ML-r2SCAN+rVV10 with HSE06 band edges gives In on Cd's site in CdZnTe2 (I-42d) (in the growth that favours it most) (remark: further charges may be stable) a formation energy with Fermi level in mid gap of 0.20 eV.

an ML model of the study of a defect (r2SCAN+rVV10, against HSE06's band edges) predicts that H_i in tetragonal BeHg4Se5 (#82) (remark: further charges may be stable) has a defect's formation energy in mid-gap, under the growth that favours it of 0.88 eV.

ML-r2SCAN with HSE06 band edges predicts that V_Sc in rhombohedral AlSc3O6 (#148) (at the defect's most favorable μ limit) (remark: further charges may be stable) has a formation energy with Fermi level in mid gap of 1.56 eV.

ML-r2SCAN with HSE06 band edges gives O on S's site in ZnSc2S4 (Fd-3m) (in the growth that favours it most) (remark: further charges may be stable) a formation energy with Fermi level in mid gap of 0.76 eV.

an ML model of the study of a defect (r2SCAN, against HSE06's band edges) predicts that N_O in hexagonal Al2AuAgO4 (#187) (remark: further charges may be stable) has a defect's formation energy in mid-gap, under the growth that favours it of 4.45 eV.

ML-r2SCAN with HSE06 band edges gives V_O in monoclinic Ta4GaNi2SbPb2O18 (#5) (at the defect's most favorable μ limit) (remark: further charges may be stable) a formation energy with Fermi level in mid gap of 1.54 eV.

ML-r2SCAN with HSE06 band edges gives Al_Zn in tetragonal Al2ZnSiP4 (#121) (at the defect's most favorable μ limit) (remark: further charges may be stable) a formation energy with Fermi level in mid gap of -0.25 eV.

ML-r2SCAN with HSE06 band edges gives H_i in orthorhombic AuRb3Ge4 (#59) (at the defect's most favorable μ limit) (remark: further charges may be stable) a formation energy with Fermi level in mid gap of 1.29 eV.

ML-r2SCAN+rVV10 with HSE06 band edges predicts that Se vacancy in MgZnSe2 (P3m1) (in the growth that favours it most) (remark: further charges may be stable) has a formation energy with Fermi level in mid gap of 1.90 eV.

ML-r2SCAN with HSE06 band edges predicts that Gd_Hg in tetragonal SnHgCu2S4 (#121) (at the defect's most favorable μ limit) (remark: further charges may be stable) has a formation energy with Fermi level in mid gap of 0.91 eV.

ML-r2SCAN+rVV10 with HSE06 band edges predicts that interstitial Se in Cd3BeSe4 (I-42m) (in the growth that favours it most) (remark: further charges may be stable) has a formation energy with Fermi level in mid gap of 1.61 eV.

ML-r2SCAN with HSE06 band edges predicts that Y_i in monoclinic Y3DyO6 (#5) (at the defect's most favorable μ limit) (remark: further charges may be stable) has a formation energy with Fermi level in mid gap of -0.02 eV.

ML-r2SCAN with HSE06 band edges predicts that Cl_Se in cubic RhBiSe (#198) (at the defect's most favorable μ limit) (remark: further charges may be stable) has a formation energy with Fermi level in mid gap of 0.54 eV.

an ML model of the study of a defect (r2SCAN+rVV10, against HSE06's band edges) gives Pm_Y in rhombohedral NaYTe2 (#166) (remark: further charges may be stable) a defect's formation energy in mid-gap, under the growth that favours it of 0.01 eV.

ML-r2SCAN with HSE06 band edges predicts that Ga_Ti in orthorhombic Ti4BaO9 (#59) (at the defect's most favorable μ limit) (remark: further charges may be stable) has a formation energy with Fermi level in mid gap of 0.57 eV.

ML-r2SCAN with HSE06 band edges predicts that interstitial Na in Hf3TiO8 (P-1) (in the growth that favours it most) (remark: further charges may be stable) has a formation energy with Fermi level in mid gap of 1.32 eV.

ML-r2SCAN with HSE06 band edges predicts that V_Se in tetragonal CuAsSe2 (#122) (at the defect's most favorable μ limit) (remark: further charges may be stable) has a formation energy with Fermi level in mid gap of 1.24 eV.

an ML model of the study of a defect (r2SCAN, against HSE06's band edges) predicts that C_i in tetragonal CaSe (#135) (remark: further charges may be stable) has a defect's formation energy in mid-gap, under the growth that favours it of 4.90 eV.

ML-r2SCAN with HSE06 band edges predicts that Al_Zn in tetragonal ZnSb2O6 (#136) (at the defect's most favorable μ limit) (remark: further charges may be stable) has a formation energy with Fermi level in mid gap of -1.25 eV.

ML-r2SCAN with HSE06 band edges gives Nd_Zn in tetragonal ZnF2 (#136) (at the defect's most favorable μ limit) (remark: further charges may be stable) a formation energy with Fermi level in mid gap of -0.01 eV.

ML-r2SCAN with HSE06 band edges gives Cd_Ag in tetragonal CdLiAgSiS4 (#82) (at the defect's most favorable μ limit) (remark: further charges may be stable) a formation energy with Fermi level in mid gap of 0.29 eV.

ML-r2SCAN with HSE06 band edges gives In_Si in monoclinic HgCu2SiTe2S2 (#5) (at the defect's most favorable μ limit) (remark: further charges may be stable) a formation energy with Fermi level in mid gap of 0.61 eV.

an ML model of the study of a defect (r2SCAN, against HSE06's band edges) predicts that O on P's site in InAl3P4 (P-43m) (remark: further charges may be stable) has a defect's formation energy in mid-gap, under the growth that favours it of 2.61 eV.

an ML model of the study of a defect (r2SCAN, against HSE06's band edges) predicts that Sb_S in triclinic GaPTeS3 (#1) (remark: further charges may be stable) has a defect's formation energy in mid-gap, under the growth that favours it of 1.76 eV.

ML-r2SCAN with HSE06 band edges predicts that Be on Al's site in Al2O3 (Pbcn) (in the growth that favours it most) (remark: further charges may be stable) has a formation energy with Fermi level in mid gap of 1.41 eV.

ML-r2SCAN with HSE06 band edges predicts that Si_B in monoclinic Sr3B2S6 (#15) (at the defect's most favorable μ limit) (remark: further charges may be stable) has a formation energy with Fermi level in mid gap of 1.67 eV.

ML-r2SCAN with HSE06 band edges predicts that F_Te in orthorhombic Ra4Te3Se (#65) (at the defect's most favorable μ limit) (remark: further charges may be stable) has a formation energy with Fermi level in mid gap of 0.00 eV.

ML-r2SCAN with HSE06 band edges predicts that F on Se's site in Zn3SeS2 (Cc) (in the growth that favours it most) (remark: further charges may be stable) has a formation energy with Fermi level in mid gap of 1.09 eV.

ML-r2SCAN with HSE06 band edges gives P on S's site in Li3BS3 (Pnma) (in the growth that favours it most) (remark: further charges may be stable) a formation energy with Fermi level in mid gap of 2.59 eV.

ML-r2SCAN+rVV10 with HSE06 band edges predicts that interstitial V in Sn3VTe4 (P-43m) (in the growth that favours it most) (remark: further charges may be stable) has a formation energy with Fermi level in mid gap of 1.67 eV.

ML-r2SCAN with HSE06 band edges gives Hg_Ge in scheelite ZrGeO4 (at the defect's most favorable μ limit) (remark: further charges may be stable) a formation energy with Fermi level in mid gap of 3.02 eV.

ML-r2SCAN with HSE06 band edges gives W on Zr's site in CaZr2WO8 (Cmmm) (in the growth that favours it most) (remark: further charges may be stable) a formation energy with Fermi level in mid gap of -1.80 eV.